Learned estimates of DFT results for materials that may not exist (not simulated directly):

Task: estimate the ML-r²SCAN+U shifted to the HSE06 gap result for B₄La₂O₉ (P-1).
Answer: photon energy hν at the 1 per micron onset of direct absorption 7.11 eV

Q: What does ML-r²SCAN shifted to the HSE06 gap give for AcGe₄InNa₂O₁₂ (C2)?
A: The photon energy hν at the 1 per micron onset of direct absorption is 5.04 eV.

Task: estimate the ML-r²SCAN+rVV10 shifted to the HSE06 gap result for C₁₅H₁₅Se₅O₄ (P-1).
Answer: photon energy hν at the 1 per micron onset of direct absorption 1.17 eV

Q: What does ML-r²SCAN+rVV10 shifted to the HSE06 gap give for BiI₅O₂ (Cmmm)?
A: The photon energy hν at the 1 per micron onset of direct absorption is 1.77 eV.

Q: What does ML-r²SCAN shifted to the HSE06 gap give for LaBeAsS (R-3m)?
A: The photon energy hν at the 1 per micron onset of direct absorption is 1.94 eV.

Task: estimate the ML-r²SCAN+rVV10 shifted to the HSE06 gap result for Br₃ClTe (P-1).
Answer: photon energy hν at the 1 per micron onset of direct absorption 3.10 eV

Task: estimate the ML-r²SCAN+rVV10 shifted to the HSE06 gap result for PdRb₄Se₆Si (R-3c).
Answer: photon energy hν at the 1 per micron onset of direct absorption 1.80 eV

Q: What does ML-r²SCAN+rVV10 shifted to the HSE06 gap give for AsBiSe₃ (P2₁/m)?
A: The photon energy hν at the 1 per micron onset of direct absorption is 1.17 eV.

Q: What does ML-r²SCAN+rVV10 shifted to the HSE06 gap give for H₁₆O₁₇SSi₂ (P-1)?
A: The photon energy hν at the 1 per micron onset of direct absorption is 8.53 eV.

Task: estimate the ML-r²SCAN+U shifted to the HSE06 gap result for Ba3SrTeWO9 (Pm).
Answer: photon energy hν at the 1 per micron onset of direct absorption 3.81 eV

Task: estimate the ML-r²SCAN shifted to the HSE06 gap result for Ca3C3Se (P-6m2).
Answer: photon energy hν at the 1 per micron onset of direct absorption 2.64 eV

Task: estimate the ML-r²SCAN+rVV10 shifted to the HSE06 gap result for the potassium uranium tin selenide K₂USn₂Se₆ (C2/m).
Answer: photon energy hν at the 1 per micron onset of direct absorption 1.29 eV